TaCo2Te2 (#55)
functional: ML-r2SCAN+rVV10
resistivity times mean free path along best axis: 22.1 ×10⁻¹⁶ Ω m²

FeRh6Ca2B (#166)
functional: ML-r2SCAN
absorption of a small sphere in water (400 to 700 nm): 15.9 μm²/μm³

AlLuTeO6 (#163)
functional: ML-r2SCAN with spin–orbit coupling
r2SCAN gap with the coupling: 4.29 eV

CdAl2Cl8 (Pc)
functional: ML-r2SCAN+rVV10
elastic constant (C44): 6.3 GPa

Fe3Pt4MgSr2 (#115)
functional: ML-r2SCAN
elastic constant (C11): 148 GPa

Sr2AuPtBi4 (Amm2)
functional: ML-r2SCAN+rVV10
permittivity at 633 nm (ε2): 15.3

Pr2Ge2O7 (#14)
functional: ML-HSE06
remark: 4f moments left out
magnetic moment: 0.000 μB/atom

PtPdCo2Ge2 (#99)
functional: ML-r2SCAN
states at Fermi level with spin-orbit coupling: 0.508 per eV per atom